| crystal | symmetry | theory | room-temperature resistivity [μΩ cm] |
|---|---|---|---|
| monoclinic Ti15VSi16 | No. 8 | ML-PBEsol | 43.7 |
| orthorhombic MgIn3Sn4 | No. 62 | ML-PBEsol | 36.1 |
| tetragonal AlPt4 | No. 87 | ML-PBEsol | 34.8 |
| tetragonal Ca3HfAlN4 | No. 123 | ML-r2SCAN | 30.8 |
| La2Lu4Hf6Ge3Rh2 | C2 | ML-r2SCAN | 130 |
| hexagonal LaPtSi | No. 189 | ML-PBEsol + SOC | 89 |
| monoclinic Sn2Ir3Pt3 | No. 12 | ML-PBEsol + SOC | 48 |
| tetragonal U3Fe2C5 | No. 139 | ML-PBEsol | 99 |
| Hf3Co5B2 | P4/mbm | ML-r2SCAN | 33.7 |
| trigonal Ta3Zn3Ga2N2 | No. 143 | ML-r2SCAN | 30.3 |
| tetragonal Y5Zn2Bi | No. 140 | ML-PBEsol + SOC | 141 |
| tetragonal TiPo4 | No. 124 | ML-PBEsol + SOC | 77 |
| cubic MgSi | No. 221 | ML-PBEsol | 12.2 |
| rhombohedral Ti2V5Dy4N3 | No. 166 | ML-PBEsol | 125 |
| tetragonal FeCr2O6 | No. 136 | ML-PBEsol | 78 |
| orthorhombic Y2In3 | No. 43 | ML-r2SCAN | 61 |
| orthorhombic TaP2 | No. 70 | ML-PBEsol | 37.8 |
| cubic Mn3PdN | No. 221 | ML-PBEsol | 68 |
| tetragonal Sc7Ge3P2S2 | No. 123 | ML-r2SCAN | 27.3 |
| Pd12ZnSb3 | P4/mmm | ML-r2SCAN | 40.7 |
| monoclinic CrSi3 | No. 11 | ML-r2SCAN | 43.5 |
| tetragonal CaCu2Zn2 | No. 139 | ML-r2SCAN | 9.6 |
| tetragonal PaCoTcRuC | No. 99 | ML-r2SCAN | 21.2 |
| orthorhombic ordered Sr0.5Ca0.5Au | No. 38 | ML-r2SCAN | 18.3 |